Predictions of a model fitted to DFT for real and hypothetical materials (not simulated directly).

Task: estimate the ML-r2SCAN+rVV10 result for a-TiO<sub>2</sub>-HfO<sub>2</sub>-ZrO<sub>2</sub> (molar ratio 41:39:20) (remark: a learned potential made the glass).
Answer: ⟨CN_cation⟩ 6.18

Q: What does ML-r2SCAN+rVV10 give for a-HfO<sub>2</sub>-SiO<sub>2</sub>-La<sub>2</sub>O<sub>3</sub>-TiO<sub>2</sub> (molar ratio 43.9:38.5:7:10.7) (remark: a learned potential made the glass)?
A: The ⟨CN_cation⟩ is 5.43.

Task: estimate the ML-r2SCAN+rVV10 result for amorphous Zn42Al34Zr24 oxide (remark: a learned potential made the glass).
Answer: ⟨CN_cation⟩ 4.80

Task: estimate the ML-r2SCAN+rVV10 result for a-TiO<sub>2</sub>-SiO<sub>2</sub> (molar ratio 67:33) (remark: a learned potential made the glass).
Answer: ⟨CN_cation⟩ 4.84

Task: estimate the ML-r2SCAN+rVV10 result for a-ZrO<sub>2</sub>-TiO<sub>2</sub> (molar ratio 74:26) (remark: a learned potential made the glass).
Answer: ⟨CN_cation⟩ 6.38

Task: estimate the ML-r2SCAN+rVV10 result for a-Ga<sub>2</sub>O<sub>3</sub>-GeO<sub>2</sub>-Li<sub>2</sub>O (molar ratio 49.2:41.3:9.5) (remark: a learned potential made the glass).
Answer: ⟨CN_cation⟩ 4.47

Task: estimate the ML-r2SCAN+rVV10 result for amorphous B79Si15Ge6 oxynitride with 50% N (remark: a learned potential made the glass).
Answer: ⟨CN_cation⟩ 3.41

Task: estimate the ML-r2SCAN+rVV10 result for amorphous La63Y37 oxynitride with 14% N (remark: a learned potential made the glass).
Answer: ⟨CN_cation⟩ 5.82